Machine-learning estimates, not calculations

Task: estimate the ML-r²SCAN+rVV10 result for YGe3 (010) on a Zr3Te (100) substrate.
Answer: separation work 3 J m-2

Task: estimate the ML-r²SCAN+rVV10 result for Co2B (211) on an AlTi4N3 (0001) substrate.
Answer: separation work 5.6 J m-2

Task: estimate the ML-r²SCAN+rVV10 result for MgV2O6 (001) on a zinc-blende BN (110) substrate.
Answer: separation work 1.8 J m-2

Q: What does ML-r²SCAN+rVV10 give for RuB2 (110) on a Mo3Ge (110) substrate?
A: The separation work is 4.8 J m-2.

Task: estimate the ML-r²SCAN+rVV10 result for VIr3 (100) on a KCl (100) substrate (remark: this method failed a lab check: work of separation).
Answer: separation work 0.6 J m-2

Task: estimate the ML-r²SCAN+rVV10 result for YB2 (10-11) on a Nb2GaC (0001) substrate.
Answer: separation work 3.7 J m-2

Q: What does ML-r²SCAN+rVV10 give for Ti3O (10-10) on a VIr3 (110) substrate?
A: The separation work is 5.2 J m-2.

Q: What does ML-r²SCAN+rVV10 give for Sr3SnO (100) on a WO3 (001) substrate (remark: this method failed a lab check: work of separation)?
A: The separation work is 2.9 J m-2.